Machine-learning estimates, not calculations

{"formula": "HfO2", "sg": "Pca21", "case": "complex of In replacing a Hf atom and In in place of one Hf atom", "xc": "estimated HSE06", "binding energy of the complex formed via In_Hf(-1) + In_Hf(-1) → In_Hf–In_Hf(-2) [eV]": -0.12}
{"formula": "4H-SiC", "case": "1NN complex of a vacancy left by a missing C atom with the Ga_C substitutional defect", "xc": "ML-HSE06", "binding energy of the neutral pair [eV]": 2.42}